Surrogate-model predictions

anatase (TiO2), S_O-In_Ti pair | ML-HSE06 | binding energy of the complex for Fermi level at the host's own trapped hole's level (energy cost of separating the pair): 0.48 eV
m-HfO2, Mg_Hf-Lu_Hf pair | surrogate HSE06 | binding energy of the complex for (Lu_Hf–Mg_Hf)³⁻ formed from Lu_Hf¹⁻ + Mg_Hf²⁻ (energy cost of separating the pair): -0.33 eV
α-Al2O3, W_Al-Cd_Al pair | ML-estimated HSE06 | binding energy of the complex for (Cd_Al–W_Al)²⁺ formed from Cd_Al¹⁻ + W_Al³⁺ (energy cost of separating the pair): 1.43 eV
Mg1 O1, Li_i-H_i pair | ML-estimated HSE06 | binding energy of the complex for (H_i–Li_i)²⁺ formed from H_i¹⁺ + Li_i¹⁺ (energy cost of separating the pair): -0.22 eV
alpha-quartz SiO2 (space group P3221), vanadium in an interstitial position paired with substitutional Ge on the Si site | ML-predicted HSE06 | binding energy of the complex for (Ge_Si–vanadium_i)¹⁺ formed from Ge_Si⁰ + vanadium_i¹⁺ (energy cost of separating the pair): 0.43 eV
alpha-quartz GeO2, H_i-Mg_Ge pair | surrogate HSE06 | binding energy of the complex for (Mg_Ge–H_i)⁰ formed from Mg_Ge¹⁻ + H_i¹⁺ (energy cost of separating the pair): 1.81 eV
zinc-blende SiGe (space group F-43m), S on Ge's site next to interstitial Mn, an ordered alloy | ML-predicted HSE06 | binding energy of the complex for Fermi energy at the conduction band edge (energy cost of separating the pair): 1.13 eV
Si, vanadium in an interstitial position paired with a substitutional As atom | estimated HSE06 | binding energy of the complex for (As_Si–vanadium_i)⁰ formed from As_Si¹⁺ + vanadium_i⁰ + e⁻ (energy cost of separating the pair): 0.49 eV
cubic Y2O3 (space group Ia-3), Li_i-Si_Y pair | ML-HSE06 | binding energy of the complex for (Si_Y–Li_i)³⁺ formed from Si_Y²⁺ + Li_i¹⁺ (energy cost of separating the pair): 0.17 eV
CuAu-I ordered InGaAs2, Si_In-Ag_In pair, ordered alloy phase | surrogate HSE06 | binding energy of the complex for neutral pair from neutral constituents (energy cost of separating the pair): 0.88 eV
Ga1 N1, F_N-C_Ga pair | ML-estimated HSE06 | binding energy of the complex for (C_Ga–F_N)³⁺ formed from C_Ga¹⁺ + F_N²⁺ (energy cost of separating the pair): 0.68 eV
Hf1 O4 Si1 (space group I41/amd), Be_i-W_Si pair | estimated HSE06 | binding energy of the complex for Fermi energy at the conduction band edge (energy cost of separating the pair): 0.61 eV